{"formula": "monoclinic Mn2Pd8In", "sg": "C2/m, #12", "case": "(20-1) surface plane", "xc": "ML-DFT (r2SCAN)", "surface energy γ [J/m2]": 1.6}
{"formula": "cubic La6Sn2CN", "sg": "Fm-3m, #225", "xc": "ML-DFT (r2SCAN)", "bulk resistivity at room temperature [micro-ohm cm]": 56}
{"formula": "tetragonal Pr2BiVO8", "sg": "I-4m2, #119", "xc": "ML-DFT (r2SCAN)", "static ε_r": 14}
{"formula": "orthorhombic MnCu6Zn5", "sg": "Immm, #71", "case": "copper–zinc anti-site defect pair, charge: 0", "xc": "ML-DFT (r2SCAN)", "energy required to interchange two atoms on nearby lattice sites [eV]": -0.1}
{"formula": "orthorhombic Ge2VO6", "sg": "Cmmm, #65", "xc": "ML-r²SCAN+U and HSE06", "static ε_r": 29}
{"formula": "a-Hf0.55Sc0.45OxNy (N/(N+O) = 0.36)", "xc": "ML-DFT (r2SCAN)", "remark": "a learned potential made the glass", "ε(0)": 23}
{"formula": "hexagonal Zr", "sg": "P63/mmc, #194", "case": "isolated Sb solute atom", "xc": "ML-DFT (r2SCAN)", "enthalpy of solution from the pure element [eV]": -1.5}
{"formula": "Bi3Ru on amorphous Al2O3", "xc": "ML-DFT (r2SCAN)", "remark": "a learned potential made the glass; this method failed a lab check", "EWF [eV]": 4.2}
{"formula": "orthorhombic SrBi4Sn4O15", "sg": "Cmc21, #36", "xc": "ML-DFT (r2SCAN)", "bulk elastic modulus [GPa]": 102}
{"formula": "BeCu/6H-SiC(000-1)", "xc": "ML-DFT (r2SCAN)", "energy per unit interface area [J/m2]": 2.0}
{"formula": "interface of BiAlxSc1−xO3 (x = 0.75) with PbTixGe1−xO3 (x = 0.25), pseudomorphic on BaTi0.5Ge0.5O3(001)", "xc": "an ML model of a dielectric-dependent hybrid with spin–orbit coupling", "remark": "this method failed a lab check", "conduction band lineup (PbTi0.25Ge0.75O3 measured from BiAl0.75Sc0.25O3) [eV]": -0.2}
{"formula": "Cs2SiSe2O", "sg": "C2/m", "xc": "ML-r²SCAN+rVV10", "bulk elastic modulus [GPa]": 16}